Estimates, from a fitted model

For each compound: ML-estimated volume per atom [Å³]; ML-estimated Debye temperature Θ_D [K]; ML-estimated polycrystalline Young's modulus [GPa]; ML-estimated total thermal conductivity [W/(m K)]
AgK2RhF6 | 15.65 256 44.2 1.0
Nb3O6V | 11.71 523 220 4.4
Co2K2O3 | 17.37 285 48.8 2.7
Na5O17SeSr2 | 14.31 332 44.4 1.2
YIr3 | 17.31 197 153 11
CoCuO8P2Rb | 12.94 387 86 2.7
EuS4Y2 | 23.5 296 88 1.6
BrN3Pr6Se4 | 24.0 241 84 1.6
Mg0.25Cd0.75H2O2 | 9.37 359 62 2.7
BrCa4CeH2O8 | 13.71 407 102 2.6
Sr3NaIr2O9 | 13.05 340 107 1.9
Al5CaH3S10 | 19.68 330 49.3 1.7
Ba3Li4Sb4 | 28.7 232 57 1.6
F7Ta2 | 13.32 267 79 3.6
MoNd2O6 (#23) | 14.06 372 126 2.4
Fe3Nb2Si5 | 12.95 584 315 5.7
C2O6Rb2Sr | 15.78 282 44.4 1.1
DyLiO6SnTe | 13.16 361 111 1.5
AlC3NH8Br3 | 14.68 191 11.0 1.5
EuLuO3 | 13.89 378 189 4.3
N4Si2Ti | 10.49 814 293 11
O3PbZn | 12.30 313 118 4.0
C2La3N3O2 | 15.98 285 83 3.5
Eu3Ge2P4 | 23.9 281 86 2.5